Machine-learning estimates (not simulated directly).

Calculations on TlKSiSeS₂ (space group P1̄) with ML-r2SCAN+rVV10 yield a predicted band gap of 2.5 eV.
Calculations on the (010) surface of InGa2P3 (space group Cc) with ML-r²SCAN yield an ionization potential of 5.5 eV.
With ML-r2SCAN with HSE06 band edges, we obtain for SrVO3 on AlGaN2(10-10) (remark: this method failed a lab check) an electron barrier of 2.0 eV.
With ML-r²SCAN, we obtain for GaSc₂O₄ (space group R3) a mean electron mass of 2.1 electron masses.
Calculations on hydrogen diffusion via vacancies in C₁₅H₁₈Cl₂O₃ (space group P1̄) (ion charge: 2, path: the easiest) with ML-r2SCAN on a learned potential's paths yield a migration barrier of 0.7 eV.
With ML-r²SCAN, we obtain for the (111) surface of Ti4AgMg (space group P4/mmm) a work function of 3.9 eV.
With ML-r²SCAN, we obtain for ordered YMg₀.₇₅Zn₀.₂₅ (space group P4/mmm) a bulk modulus of 48 GPa.
With ML-PBEsol, we obtain for the (10-10) surface of Ru2ZnN (space group P63/mmc) a work function of 4.8 eV.
Calculations on the (0001) surface of La2YC2 (space group P-3m1) with ML-RPBE yield an adsorption energy of OH by RPBE of -2.2 eV.
With ML-r²SCAN, we obtain for Al–Hf–Nb–O glass (14.9 at.% Al, 12.1 at.% Hf, 7.6 at.% Nb and 65.5 at.% O) (remark: a learned potential made the glass) a static dielectric constant of 15.
Calculations on Sc₂O₃(100) (Ia3̄) deposited on Ba₃V₂O₈(011̄5) (R3̄m) with ML-r2SCAN+rVV10 (remark: this method failed a lab check) yield a work of separation of 1.5 J/m².
With ML-r2SCAN+rVV10, we obtain for the (13-4) surface of ScSb15Br48 (space group Cm) a surface energy of 0.2 J/m².
With ML-r²SCAN, we obtain for CsSr4SmN4 (space group P63/mmc) (remark: 4f levels left out) a predicted band gap of 0.6 eV.
Calculations on the Ir₄NiRe (001) surface (space group Pmma) with an ML model of the study of adsorption in HSE06+D4 (starting from r2SCAN's structures) yield an adsorption energy of N by HSE06+D4 of -0.8 eV.
With ML-r2SCAN+rVV10, we obtain for the Pr₂PbS₄ (110) surface (space group I4̄2d) a surface energy of 0.8 J/m².
With ML-r2SCAN+rVV10 with HSE06 band edges, we obtain for the NaBr(100) (Fm3̄m)/Si(100) (Fd3̄m) heterojunction, fit 3 a valence offset (film less substrate) of -3.0 eV.
With ML-r2SCAN with HSE06's shift, we obtain for Si–Y–P–O glass (24.4 at.% Si, 8.3 at.% Y, 1.7 at.% P and 65.6 at.% O) (remark: a learned potential made the glass; this method failed a lab check) a predicted Tauc gap of 6.7 eV.
With ML-r²SCAN, we obtain for the Fe₂NbC₂ (0001) surface (space group P3̄m1) a surface energy of 1.7 J/m².
Calculations on amorphous Ge49Si19Se20Te12 with ML-r2SCAN+D3 (remark: a learned potential made the glass) yield a formation energy of 0.0 eV/atom.
With ML-r²SCAN, we obtain for a neutral vacant iridium site in Ir₂SrP₂ (space group Pnma) (Ir-rich) a defect formation energy of 1.4 eV.
Calculations on Ni(111)/TiO2-terminated BaTiO₃(001) with ML-r2SCAN+rVV10 with HSE06 band edges yield an electron barrier of 0.1 eV.
With ML-r²SCAN, we obtain for AlMg₃Sc₄ (space group R3̄m) a predicted band gap of 0.0 eV.
With ML-r2SCAN+rVV10, we obtain for the (0001) surface of GeF2 (space group P63/mmc) a surface energy of 0.1 J/m².
Calculations on the Ga₃CuSe₅ (130) surface (space group P1) with ML-r2SCAN+rVV10 yield an ionization potential of 5.6 eV.
Calculations on Er on AlAs(001) with ML-r²SCAN yield an interface energy of -2.2 J/m².
Calculations on BiOs₄Mn (space group C2/m) with ML-r²SCAN yield a bulk modulus of 107 GPa.
Calculations on ScGaO3 (space group Pnma) with ML-HSE06 (remark: without LO-TO splitting) yield a top optical phonon of 699 cm⁻¹.
With ML-r²SCAN, we obtain for the (101) surface of Ti16Al7N11 (space group P42/m) a surface energy of 1.9 J/m².
With ML-r2SCAN+rVV10, we obtain for TlF(100) (Pbcm) deposited on Ba₄Sb₂O(101) (I4/mmm) (remark: this method failed a lab check) a work of separation of 0.4 J/m².
With ML-r2SCAN+rVV10, we obtain for the (110) surface of C9H14O6 (space group Fm-3m) an ionization potential of 6.4 eV.
Calculations on the CaOHF (001) surface (space group Pbca) with ML-r²SCAN yield an ionization potential of 6.2 eV.
With ML-r2SCAN+rVV10, we obtain for Zr–Ta–O glass (24.7 at.% Zr, 7.4 at.% Ta and 67.9 at.% O) (remark: a learned potential made the glass) a density of 6.2 g/cm³.